# Predictions of a model fitted to DFT for known or invented materials (not simulated directly)

At the ML-DFT-r2SCAN level, CrBa2O5 (space group P-1) shows a single-crystal elastic constant C13 of 31 GPa.
At the ML-DFT-r2SCAN level, YTaTi2C2 (space group P6_3/mmc) shows a single-crystal elastic constant C13 of 54 GPa.
According to ML-r²SCAN+rVV10, LaSb3S6 (space group P2_1/m) has a single-crystal elastic constant C13 of 21 GPa.
According to ML-r²SCAN+rVV10, Rb6Li3GaSb4 (space group P63/mmc) has a single-crystal elastic constant C13 of 6 GPa.
According to ML-DFT-r2SCAN, GaCa2YO6 (space group R3) has a single-crystal elastic constant C13 of 86 GPa.
According to ML-DFT-r2SCAN, Sn2Mn3AgP8 (space group R3m) has a single-crystal elastic constant C13 of 36 GPa.
According to ML-r²SCAN+U, CuMn2(AsO4)2 (space group P-1) has a single-crystal elastic constant C13 of 55 GPa.
According to ML-DFT-r2SCAN, SnNiIrSr (space group R3m) has a single-crystal elastic constant C13 of 32 GPa.
At the ML-DFT-r2SCAN level, SrHfP2O8 (space group C2/m) shows a single-crystal elastic constant C13 of 32 GPa.
At the ML-r²SCAN+rVV10 level, CaLaAgS2Se (space group Cmcm) shows a single-crystal elastic constant C13 of 27 GPa.
According to ML-DFT-r2SCAN, ZnPb3O6 (space group Cmc2_1) has a single-crystal elastic constant C13 of 71 GPa.
According to ML-DFT-r2SCAN, IrP2 (space group Pbca) has a single-crystal elastic constant C13 of 102 GPa.
According to ML-DFT-r2SCAN, TiMnMgO4 (space group Imma) has a single-crystal elastic constant C13 of 126 GPa.
According to ML-DFT-r2SCAN, Pt3Cr2B5 (space group Imm2) has a single-crystal elastic constant C13 of 150 GPa.
According to ML-DFT-r2SCAN, Ru2SnMg8 (space group I4/mmm) has a single-crystal elastic constant C13 of 44 GPa.
At the ML-r²SCAN+U level, Bi2TiO5 (space group F222) shows a single-crystal elastic constant C13 of 42 GPa.